{"formula": "a-Al0.58Mg0.42OxNy (N/(N+O) = 0.29)", "xc": "ML-r2SCAN with HSE06's shift", "remark": "a learned potential made the glass; this method failed a lab check", "estimated Tauc gap [eV]": 3.93}
{"formula": "a-Lu2O3-HfO2 (36.1 mol% Lu2O3, balance HfO2)", "xc": "ML-r2SCAN with HSE06's shift", "remark": "a learned potential made the glass; this method failed a lab check", "estimated Tauc gap [eV]": 5.43}
{"formula": "a-Al0.86B0.14O1.5", "xc": "ML-r2SCAN with HSE06's shift", "remark": "a learned potential made the glass; this method failed a lab check", "estimated Tauc gap [eV]": 5.81}
{"formula": "a-Hf0.29Y0.29Ti0.23Ta0.19OxNy (N/(N+O) = 0.49)", "xc": "ML-r2SCAN with HSE06's shift", "remark": "a learned potential made the glass; this method failed a lab check", "estimated Tauc gap [eV]": 3.17}
{"formula": "a-Hf0.8Al0.2OxNy (N/(N+O) = 0.54)", "xc": "ML-r2SCAN with HSE06's shift", "remark": "a learned potential made the glass; this method failed a lab check", "estimated Tauc gap [eV]": 3.29}
{"formula": "amorphous As50B43Ti7 oxide", "xc": "ML-r2SCAN with HSE06's shift", "remark": "a learned potential made the glass; this method failed a lab check", "estimated Tauc gap [eV]": 4.71}
{"formula": "amorphous As28Ge6Se38Te28", "xc": "ML-r2SCAN with HSE06's shift", "remark": "a learned potential made the glass; this method failed a lab check", "estimated Tauc gap [eV]": 1.09}
{"formula": "a-Bi0.83La0.17O1.5", "xc": "ML-r2SCAN with HSE06's shift", "remark": "a learned potential made the glass; this method failed a lab check", "estimated Tauc gap [eV]": 3.00}
{"formula": "a-B0.45Zn0.28Mg0.27OxNy (N/(N+O) = 0.46)", "xc": "ML-r2SCAN with HSE06's shift", "remark": "a learned potential made the glass; this method failed a lab check", "estimated Tauc gap [eV]": 3.80}
{"formula": "amorphous Sb6Te79Se15", "xc": "ML-r2SCAN with HSE06's shift", "remark": "a learned potential made the glass; this method failed a lab check", "estimated Tauc gap [eV]": 0.52}
{"formula": "amorphous Si79Zr15Ni6 oxide", "xc": "ML-r2SCAN with HSE06's shift", "remark": "a learned potential made the glass; this method failed a lab check", "estimated Tauc gap [eV]": 5.91}
{"formula": "a-Ag6Ga38Se56", "xc": "ML-r2SCAN with HSE06's shift", "remark": "a learned potential made the glass; this method failed a lab check", "estimated Tauc gap [eV]": 1.54}
{"formula": "amorphous B53Si47 oxynitride with 70% N", "xc": "ML-r2SCAN with HSE06's shift", "remark": "a learned potential made the glass; this method failed a lab check", "estimated Tauc gap [eV]": 4.51}
{"formula": "a-Si0.56Al0.44OxNy (N/(N+O) = 0.33)", "xc": "ML-r2SCAN with HSE06's shift", "remark": "a learned potential made the glass; this method failed a lab check", "estimated Tauc gap [eV]": 5.40}
{"formula": "a-Hf0.53La0.47OxNy (N/(N+O) = 0.06)", "xc": "ML-r2SCAN with HSE06's shift", "remark": "a learned potential made the glass; this method failed a lab check", "estimated Tauc gap [eV]": 4.40}
{"formula": "amorphous Ti36Ba30Ge25Si9 oxide", "xc": "ML-r2SCAN with HSE06's shift", "remark": "a learned potential made the glass; this method failed a lab check", "estimated Tauc gap [eV]": 4.60}
{"formula": "a-La0.81Nb0.19O1.69", "xc": "ML-r2SCAN with HSE06's shift", "remark": "a learned potential made the glass; this method failed a lab check", "estimated Tauc gap [eV]": 4.65}
{"formula": "a-Hf0.36Al0.36Y0.28OxNy (N/(N+O) = 0.47)", "xc": "ML-r2SCAN with HSE06's shift", "remark": "a learned potential made the glass; this method failed a lab check", "estimated Tauc gap [eV]": 3.63}
{"formula": "amorphous Sb44Te33Se23", "xc": "ML-r2SCAN with HSE06's shift", "remark": "a learned potential made the glass; this method failed a lab check", "estimated Tauc gap [eV]": 0.78}
{"formula": "a-B2O3-ZnO-SiO2 (26.9 mol% ZnO and 23.9 mol% SiO2, balance B2O3)", "xc": "ML-r2SCAN with HSE06's shift", "remark": "a learned potential made the glass; this method failed a lab check", "estimated Tauc gap [eV]": 5.91}
{"formula": "amorphous Zr40Y38La16Hf6 oxide", "xc": "ML-r2SCAN with HSE06's shift", "remark": "a learned potential made the glass; this method failed a lab check", "estimated Tauc gap [eV]": 5.25}
{"formula": "a-WO3-TiO2-Ta2O5 (42.9 mol% TiO2 and 2 mol% Ta2O5, balance WO3)", "xc": "ML-r2SCAN with HSE06's shift", "remark": "a learned potential made the glass; this method failed a lab check", "estimated Tauc gap [eV]": 4.04}
{"formula": "a-Ge12S25Sb9Se54", "xc": "ML-r2SCAN with HSE06's shift", "remark": "a learned potential made the glass; this method failed a lab check", "estimated Tauc gap [eV]": 1.70}
{"formula": "a-Ti0.85Bi0.09La0.06O1.925", "xc": "ML-r2SCAN with HSE06's shift", "remark": "a learned potential made the glass; this method failed a lab check", "estimated Tauc gap [eV]": 3.89}